Values estimated by a neural network for known or invented materials (not calculations).

[ML-r2SCAN] Ca2Pr2ScGa2Sn4Pd5 (Amm2), (0 0 1) surface: direction-averaged surface stress (tensile positive) = 0.76 N/m
[ML-r2SCAN+rVV10] HLuO2 (R-3m), (10-11) surface: direction-averaged surface stress (tensile positive) = 0.16 N/m
[ML-r2SCAN] Yb2Pt3 (Cmcm), (021) surface: direction-averaged surface stress (tensile positive) = 1.36 N/m
[ML-r2SCAN] ZnB4O7 (Pmn21), (010) surface: direction-averaged surface stress (tensile positive) = -0.01 N/m
[ML-r2SCAN] BaMgO2 (Cmcm), (1 0 0) surface: direction-averaged surface stress (tensile positive) = 0.52 N/m
[ML-r2SCAN] TiPtTe (F-43m), (1 0 0) surface: direction-averaged surface stress (tensile positive) = 1.17 N/m
[ML-r2SCAN] TaRuAs (F-43m), (1 1 0) surface: direction-averaged surface stress (tensile positive) = 2.70 N/m
[ML-r2SCAN] La3Rh11 (Immm), (011) surface: direction-averaged surface stress (tensile positive) = 2.37 N/m
[ML-r2SCAN] CaPb2O2Br2 (Pnma), (010) surface: direction-averaged surface stress (tensile positive) = 0.07 N/m
[ML-r2SCAN] Pd5Si (C2/m), (1 1 -2) surface: direction-averaged surface stress (tensile positive) = 2.20 N/m
[ML-r2SCAN] BiScNbO6 (P-31c), (0001) surface: direction-averaged surface stress (tensile positive) = -0.78 N/m
[ML-r2SCAN] InAl3Sb4 (P-43m), (1 0 0) surface: direction-averaged surface stress (tensile positive) = 0.60 N/m
[ML-r2SCAN] ScRhSi (Pnma), (001) surface: direction-averaged surface stress (tensile positive) = 1.29 N/m
[ML-r2SCAN+rVV10] Y3Zn10Ag5Te2 (P4/nmm), (102) surface: direction-averaged surface stress (tensile positive) = 1.20 N/m
[ML-r2SCAN] Li2NbOF5 (Imm2), (1 1 0) surface: direction-averaged surface stress (tensile positive) = 0.02 N/m
[ML-r2SCAN] Ba6RuO8 (I4/mmm), (0 0 1) surface: direction-averaged surface stress (tensile positive) = 1.12 N/m
[ML-r2SCAN+U] AsO (Pmmn), (1 0 1) surface: direction-averaged surface stress (tensile positive) = 0.24 N/m
[ML-r2SCAN] Y3Au2Al7 (R-3m), (01-12) surface: direction-averaged surface stress (tensile positive) = 1.53 N/m
[ML-r2SCAN+rVV10] KYbS2 (R-3m), (10-14) surface: direction-averaged surface stress (tensile positive) = 0.58 N/m
[ML-r2SCAN] Mg2NiO4 (Cmmm), (0 1 0) surface: direction-averaged surface stress (tensile positive) = 1.27 N/m
[ML-r2SCAN] Y5GaCo2SnTe8 (C2/m), (1 1 0) surface: direction-averaged surface stress (tensile positive) = 0.33 N/m
[ML-r2SCAN] ZrCoGe (Pnma), (1 0 0) surface: direction-averaged surface stress (tensile positive) = 0.54 N/m
[ML-r2SCAN] Ca8PbO2F14 (R-3m), (11-26) surface: direction-averaged surface stress (tensile positive) = 0.66 N/m
[ML-r2SCAN] Hg2CdS3 (Cmc21), (0 1 0) surface: direction-averaged surface stress (tensile positive) = 0.09 N/m
[ML-r2SCAN] BaY2ZnO5 (Pnma), (1 0 0) surface: direction-averaged surface stress (tensile positive) = 0.12 N/m
[ML-r2SCAN] Cr3Co2 (Pnma), (1 0 1) surface: direction-averaged surface stress (tensile positive) = 0.32 N/m
[ML-r2SCAN] LaTeF (P63/mmc), (10-11) surface: direction-averaged surface stress (tensile positive) = 0.79 N/m
[ML-r2SCAN+U] Y2SnPtO6 (P21/c), (1 0 -1) surface: direction-averaged surface stress (tensile positive) = 2.01 N/m
[ML-r2SCAN] HgSc2S4 (Pnma), (0 0 1) surface: direction-averaged surface stress (tensile positive) = 0.38 N/m
[ML-r2SCAN] HgZnTe2 (Pmc21), (0 1 0) surface: direction-averaged surface stress (tensile positive) = 0.27 N/m
[ML-r2SCAN] YSbO4 (P21/c), (1 0 -1) surface: direction-averaged surface stress (tensile positive) = 1.24 N/m
[ML-r2SCAN] P6RbS4 (Cmcm), (1 3 0) surface: direction-averaged surface stress (tensile positive) = 0.02 N/m